Estimated by a model fitted to DFT

V (110)/Cu₂GeTe₃ (010) interface | ML-r²SCAN+rVV10 | interface separation energy 2.46 J/m2
Bi₄Se₃ (0001)/HfRu (100) interface | ML-r²SCAN+rVV10 | interface separation energy 2.89 J/m2